RaO₂ in I4₁md
functional: ML-r²SCAN
hole Fröhlich coupling constant: 7.8

RbSc₁₆Bi₇Te₈ in C2/m
functional: ML-r2SCAN+rVV10
volume-normalised absorption cross-section of a small spherical particle in water over 400–700 nm: 13.3 μm²/μm³

TaCrPt₄ in P3̄m1
functional: ML-r²SCAN
current spin polarization: -2 %

chalcopyrite MgSnP<sub>2</sub>, phosphorus-site lutetium
functional: ML-r2SCAN, against HSE06's band edges
depth of the deepest CTL from the closest band edge: 0.84 eV